La₂Rh₆Bi (I4/mmm) / ML-DFT-r2SCAN / plasma frequency: 3.3 eV
CoPd₅As (P4/mmm) / ML-DFT-r2SCAN / plasma frequency: 3.3 eV
Nb₂(PO₄)₃ (P4/mmm) / ML-DFT-r2SCAN / plasma frequency: 1.0 eV
Ni₃ZnB₂ (Pmma) / ML-DFT-r2SCAN / plasma frequency: 3.8 eV
BiZn (P-6m2) / ML-r²SCAN+rVV10, from the Fermi surface / mean plasma frequency: 7.7 eV
Ca2Zn2Sb5Pd16Au6 (Immm) / ML-DFT-r2SCAN / plasma frequency: 3.4 eV
MnPt₆Al (P4/mmm) / ML-DFT-r2SCAN / plasma frequency: 5.2 eV
MgSn₂Bi (P2₁/m) / ML-r²SCAN+rVV10 / plasma frequency: 5.5 eV
Y₃Ti₂Al₃ (Immm) / ML-DFT-r2SCAN / plasma frequency: 2.2 eV
Sr₄Ca₆Sn₁₅Au₅ (P-3m1) / ML-DFT-r2SCAN / plasma frequency: 2.4 eV
Ho₁₈Sc₂Zn₁₆Bi₆Pt₃ (P-62m) / ML-DFT-r2SCAN / plasma frequency: 2.0 eV
SrPd₂Sn₂ (I4/mmm) / ML-DFT-r2SCAN / plasma frequency: 5.4 eV
TaVSe (P-31m) / ML-DFT-r2SCAN / plasma frequency: 2.5 eV
W₂Ir₅Pt (Amm2) / ML-DFT-r2SCAN / plasma frequency: 3.9 eV
Sc₃Rh₂AuZn₃ (P-62m) / ML-DFT-r2SCAN / plasma frequency: 3.9 eV
Ca₃MgIr₃ (Cmcm) / ML-DFT-r2SCAN / plasma frequency: 2.9 eV